Approximate values from a learned model for real and hypothetical materials (not first-principles results):

[ML-r2SCAN] non-crystalline Ta20.1Nb7.3Y1.7O70.9 (remark: a learned potential made the glass): static dielectric constant = 19.9
[ML-r2SCAN+rVV10] GaS monolayer on a NiSi2(111) electrode: unrelaxed work of separation = 0.30 J/m²